Calculated results with some random noise added

We ran approximate r2SCAN meta-GGA on Ni migration by the vacancy mechanism in ZrN (Fm-3m) (rock-salt, on Zr's site, paired with a vacancy of Zr) and found that its barrier to long-range migration in three dimensions is 2.38 eV.

When the $\mathrm{V_{O}}$–$\mathrm{V_{Sn}}$ pair in rutile SnO$_2$ (P4$_2$/mnm, tetragonal) is calculated with approximate HSE06 hybrid DFT (remark: v_O–v_Sn can rearrange into a lower defect; v_Sn can rearrange into a lower defect), the binding energy of the complex ($\mathrm{V_{O}}^{••}$ + $\mathrm{V_{Sn}}$′′′ → ($\mathrm{V_{O}}$-$\mathrm{V_{Sn}}$)′, energy released on pairing) is 4.4 eV.

We ran approximate HSE06 hybrid DFT on the $\mathrm{Ge_{C}}$–$\mathrm{O_{C}}$ pair in diamond (C) and found that its binding energy of the complex ($\mathrm{Ge_{C}}^{×}$ + $\mathrm{O_{C}}^{••}$ → ($\mathrm{Ge_{C}}$-$\mathrm{O_{C}}$)$^{••}$, energy released on pairing) is 1.81 eV.

When the $\mathrm{Sr_{Zr}}$–$\mathrm{Ti_{Zr}}$ pair in monoclinic ZrO$_2$ is calculated with approximate HSE06 hybrid DFT, the binding energy of the complex ($\mathrm{Sr_{Zr}}$′′ + $\mathrm{Ti_{Zr}}^{×}$ → ($\mathrm{Sr_{Zr}}$-$\mathrm{Ti_{Zr}}$)′′, energy released on pairing) is 0.77 eV.

We ran approximate HSE06 hybrid DFT on the $\mathrm{Sc_{Hf}}$–$\mathrm{Y_{Hf}}$ pair in HfO$_2$ (Pca2$_1$, orthorhombic) (remark: the host may rearrange around Sc_Hf–Y_Hf(0)) and found that its binding energy of the complex (neutral defects, energy released on pairing) is 0.4 eV.

We ran approximate HSE06 hybrid DFT on the $\mathrm{V_{B}}$–$\mathrm{H_{i}}$ pair in h-BN (P6$_3$/mmc, hexagonal) (remark: v_B can rearrange into a lower defect) and found that its binding energy of the complex (neutral defects, energy released on pairing) is 5.99 eV.

We ran approximate r2SCAN meta-GGA on vacancy-assisted diffusion of substitutional Sc on Ga sites in GaP (q = -3) and found that its barrier to long-range migration in three dimensions is 2.06 eV.

We ran approximate HSE06 hybrid DFT on the $\mathrm{Al_{Si}}$–$\mathrm{Hf_{Si}}$ pair in β-Si$_3$N$_4$ (P6$_3$/m, hexagonal) (remark: some electrons of Al_Si–Hf_Si(-3) may be the host's own; some electrons of Hf_Si(-2) may be the host's own) and found that its binding energy of the complex (Fermi level at the conduction band minimum, energy released on pairing) is -0.82 eV.

We ran approximate HSE06 hybrid DFT on the $\mathrm{C_{As}}$–$\mathrm{S_{As}}$ pair in GaAs and found that its binding energy of the complex (neutral defects, energy released on pairing) is 1.18 eV.

When the $\mathrm{Y_{Zr}}$–$\mathrm{H_{i}}$ pair in HfZrO$_4$ (Pc, monoclinic) (long-range-ordered alloy) is calculated with approximate HSE06 hybrid DFT, the binding energy of the complex (neutral defects, energy released on pairing) is 5.18 eV.

When B on Si's site next to interstitial H in 4H-SiC (P63mc) is calculated with approximate HSE06 hybrid DFT, the binding energy of the complex (neutral defects, energy released on pairing) is 4.6 eV.

When the $\mathrm{As_{Ge}}$–$\mathrm{Sb_{Ge}}$ pair in Ge is calculated with approximate HSE06 hybrid DFT, the binding energy of the complex (neutral defects, energy released on pairing) is -0.1 eV.

When H interstitial migration in NiSi (Pnma, orthorhombic) (orthorhombic) is calculated with approximate r2SCAN meta-GGA, the migration barrier along [0 1 0] is 0.11 eV.

We ran approximate HSE06 hybrid DFT on the $\mathrm{C_{i}}$–$\mathrm{F_{i}}$ pair in Si and found that its binding energy of the complex ($\mathrm{C_{i}}^{×}$ + $\mathrm{F_{i}}$′ → ($\mathrm{C_{i}}$-$\mathrm{F_{i}}$)′, energy released on pairing) is 1.95 eV.

When $\mathrm{Zr_{Sc}}$ in cubic Sc$_2$O$_3$ is calculated with approximate HSE06 hybrid DFT, the (+1/−1) defect level above the top of the valence band is 4.34 eV.

When the $\mathrm{Hf_{Al}}$–$\mathrm{V_{O}}$ pair in rhombohedral LaAlO$_3$ is calculated with approximate HSE06 hybrid DFT, the binding energy of the complex ($\mathrm{Hf_{Al}}^{•}$ + $\mathrm{V_{O}}^{×}$ + e⁻ → ($\mathrm{Hf_{Al}}$-$\mathrm{V_{O}}$)$^{×}$, energy released on pairing) is 0.29 eV.